# Estimates from a network trained on simulations for materials that may not exist (not calculations)

Task: estimate the ML-r²SCAN result for Ca2LaZr12Zn10Ga5 (P4/mmm).
Answer: ρλ figure of merit along the worst transport axis 131 ×10⁻¹⁶ Ω m²